These calculated values have been blurred a little, so none is exact

Si2N2O (space group Cmc21, No. 36), substitutional phosphorus on the silicon site neighboring a hydrogen interstitial defect | approximate HSE | binding energy (positive if they attract) (P_Si(-1) + H_i(-1) → P_Si–H_i(-2)): 0.63 eV
diamond-cubic Ge, Mo_i migration, q = +1, unpaired electrons: 1 | approximate r²SCAN (remark: The search reached its limit of time before it had tried every likely hop, so a lower path is likelier than usual; The program warned of excitonic_instability at the lowest form or on the highest hop, so an electronic state may not be the lowest; If the spin changes on the way, to 3 unpaired electrons, the barrier in r2SCAN could be as low as 0.68 eV; If the spin changes on the way, to 5 unpaired electrons, the barrier in r2SCAN in the smaller cell could be as low as 0.83 eV) | migration barrier (in all three dimensions): 1.14 eV
ordered Hf0.5Zr0.5O2 (space group Pc, No. 7), substitutional strontium on the hafnium site neighboring substitutional tantalum on the hafnium site, ordered arrangement of the alloy atoms | approximate HSE (remark: some electrons of Sr_Hf–Ta_Hf(-5) may be the host's own; Sr_Hf–Ta_Hf(-5) may not be converged; some electrons of Ta_Hf(-3) may be the host's own) | binding energy (positive if they attract) (Sr_Hf(-2) + Ta_Hf(-3) → Sr_Hf–Ta_Hf(-5)): -0.94 eV
beta-Ga2O3 (space group C2/m), Mg on Ga's site next to Zn on Ga's site | approximate HSE | binding energy (positive if they attract) (Mg_Ga(0) + Zn_Ga(0) → Mg_Ga–Zn_Ga(0)): 0.09 eV
hexagonal BN, substitutional carbon on the nitrogen site neighboring a hydrogen interstitial defect | approximate HSE | binding energy (positive if they attract) (between neutral defects): 4.89 eV
corundum (Al2O3), substitutional hafnium on the aluminum site neighboring substitutional zirconium on the aluminum site | approximate HSE | binding energy (positive if they attract) (Hf_Al(+1) + Zr_Al(+1) → Hf_Al–Zr_Al(+2)): -0.23 eV
3C-SiC (space group F-43m, No. 216), substitutional aluminum on the silicon site neighboring a hydrogen interstitial defect | approximate HSE (remark: Al_Si(0) may not be converged) | binding energy (positive if they attract) (Fermi level at the valence band's top): 0.94 eV
alpha-quartz SiO2 (space group P3221, No. 154), native oxygen interstitial neighboring a native oxygen interstitial | approximate HSE | binding energy (positive if they attract) (between neutral defects): 2.44 eV
wurtzite ZnO, C_i migration, q = +4 | approximate r²SCAN | migration barrier (within the (0 0 1) plane): 1.55 eV
monoclinic ZrO2, substitutional germanium on the zirconium site neighboring substitutional niobium on the zirconium site | approximate HSE | transition level above valence band (+1/-1): 3.64 eV
wurtzite GaN (space group P63mc), Ge on Ga's site next to P on N's site | approximate HSE | binding energy (positive if they attract) (Fermi level at the conduction band's bottom): 0.28 eV
hexagonal GeO2, substitutional hafnium on the germanium site neighboring a hydrogen interstitial defect | approximate HSE (remark: the host may rearrange around Hf_Ge–H_i(-1)) | transition level above valence band (+1/-1): 3.98 eV
2H-WSe2 (space group P63/mmc), Re on W's site | approximate HSE (remark: the donor level of Re_W is probably too deep) | transition level above valence band (+1/0): 1.01 eV
alpha-SnO (space group P4/nmm), vacancy of O next to a vacancy of Sn | approximate HSE | binding energy (positive if they attract) (v_O(+2) + v_Sn(-2) → v_O–v_Sn(0)): 1.85 eV
C (space group Fd-3m), Hf migration by the interstitial mechanism, diamond-cubic, charge +1, unpaired electrons: 1 | approximate r²SCAN (remark: In r2SCAN a form with the displaced host atom further from the guest, or the host further rearranged, lies up to 1.2 eV below the lowest compact form) | migration barrier (in all three dimensions): 2.79 eV
monoclinic HfO2 (space group P21/c, No. 14), substitutional nitrogen on the oxygen site neighboring substitutional tin on the hafnium site | approximate HSE | transition level above valence band (+1/-1): 1.33 eV